According to ML-r²SCAN+rVV10, CsRbO (R3m) has an electron density of states mass of 0.4 m_e.
According to ML-r²SCAN, Li₂Mn₂GaTe₅ (C2) has a lead of parallel spins over the best other order of 21 meV per magnetic atom.
At the ML-r²SCAN+SOC level, C₄H₁₀LaClN₂O (P1̄) shows a r2SCAN gap with the coupling of 4.6 eV.
At the ML-r²SCAN level, SrTa₂Sn₄O₁₄ (Pc) shows a Young's modulus of 194 GPa.
At the ML-r²SCAN level, Sc₂Pd₂InB₃ (Cm) shows an elastic constant (C44) of 92 GPa.
At the ML-r²SCAN level, the (0001) surface of ZnPt3 (R-3m) shows a tensile surface stress averaged over directions of 3.0 N/m.
At the ML-r²SCAN level, Sr5Ca2Al (Pbam) shows a density of 2.4 g/cm³.
According to ML-r²SCAN with HSE06's shift, a-Si-Ca-B-O-N (cation ratio Si:Ca:B = 77:13:10, N/(N+O) = 0.59) (remark: a learned potential made the glass; this method failed a lab check) has a refractive index at 633 nm of 1.82.
At the ML-r²SCAN+rVV10 level, a W₅Si₃(100) (I4/mcm)/In(001) (I4/mmm) junction shows a contact potential of 0.4 eV.
At the ML-r²SCAN level, MgPd₄Sn₂ (R3̄m) shows a unscreened plasma energy of free electrons of 6.7 eV.
According to ML-r²SCAN+rVV10, La₃Pt₄In₇ (P3̄) has a Young's modulus of 77 GPa.
According to ML-r²SCAN+rVV10, Ru(0001) on Al-ended Ti2AlC(0001) (211 MAX structure) has a spacing of 2.0 Å.
According to ML-r²SCAN, the neutral Be vacancy in BeWO₄ (P4₂cm) (Be-rich) has a unrelaxed formation energy of 10 eV.
At the ML-r²SCAN level, Ti₃Pt₄Ag₂Sb₂ (I4̄2m) shows an elastic constant (C66) of 63 GPa.
According to ML-r²SCAN, Al₂CrO₆ (C2/c) has a highest polar longitudinal frequency of 1120 cm-1.
At the ML-r²SCAN+rVV10 with HSE06 band edges level, Cmcm V2B3(111) on C2/m GaTe(20-1) (remark: this method failed a lab check) shows a hole barrier of 0.8 eV.